Output of a DFT surrogate for possibly hypothetical materials (not simulated directly)

NbMn<sub>3</sub> [#221], V<sub>Mn</sub>[0] center, Mn-rich conditions | ML-r2SCAN | formation energy E<sub>f</sub> 1.64 eV
Cr<sub>2</sub>FeWO<sub>6</sub> [#146], V<sub>O</sub>[0] center, O-rich conditions | ML-r2SCAN | formation energy E<sub>f</sub> 5.15 eV
GeIr2O6 [P321], neutral O vacancy, O-rich | ML-r2SCAN | formation energy E<sub>f</sub> 3.63 eV
Bi<sub>6</sub>O [#163], V<sub>Bi</sub>[0] center, Bi-rich conditions | ML-r2SCAN | formation energy E<sub>f</sub> 0.67 eV
Nd<sub>2</sub>BeMnS<sub>6</sub> [#148], V<sub>Be</sub>[0] center, Be-rich conditions | ML-r2SCAN+U | formation energy E<sub>f</sub> 3.31 eV
Li<sub>2</sub>SrCr<sub>2</sub>Se<sub>5</sub> [#1], V<sub>Se</sub>[0] center, Se-rich conditions | ML-r2SCAN | formation energy E<sub>f</sub> 2.53 eV
Si<sub>2</sub>HfAl [#225], V<sub>Hf</sub>[0] center, Hf-rich conditions | ML-r2SCAN | formation energy E<sub>f</sub> 2.11 eV
Bi<sub>6</sub>NbO<sub>12</sub> [#148], V<sub>O</sub>[0] center, O-rich conditions | ML-r2SCAN | formation energy E<sub>f</sub> -0.49 eV